Estimates, from a fitted model

Columns: ML-estimated E_g [eV]; ML-estimated bulk modulus [GPa]; ML-estimated energy of formation [eV per atom]
Cu1.9Mg0.1O: 2.47 108 -0.69
LiB2.7O0.3: 1.96 119 -0.68
Li2Re0.15W0.85O4: 2.58 77 -2.30
Na3O13PTe3: 3.57 63 -1.67
CdCl2H8N4: 5.01 22.9 -0.36
ClGdO4Sb2 [P4/mmm]: 2.26 74 -2.24
AgGeS4Y: 2.61 49.6 -1.10
NbS4Sc: 1.37 49.6 -1.48
Pb0.98Mn0.02Se: 0.26 51 -0.50
Zn0.05FePt0.95N2: 0.58 225 0.01
Rb0.4AlTl1.6InS4: 2.55 24.8 -0.90
NiH2Se0.16O1.84: 3.13 61 -1.07
TlYSe2: 1.54 42.0 -1.53
Au3Bi9Cs4S17: 1.16 33.0 -0.53
NH18Si2C6PCl2: 5.69 7.9 -0.27
HfSeO: 2.48 129 -2.68